Q: What does ML-r2SCAN meta-GGA give for the neutral nitrogen vacancy in orthorhombic CuTi<sub>19</sub>N<sub>20</sub> [Imma] (N-rich conditions)?
A: The E<sub>form</sub> is 0.9 eV.

Q: What does ML-DFT (PBEsol) give for the (1 0 1) facet of monoclinic MnIn<sub>2</sub>Cr<sub>2</sub>S<sub>6</sub> [C2/m]?
A: The electron work function is 4.7 eV.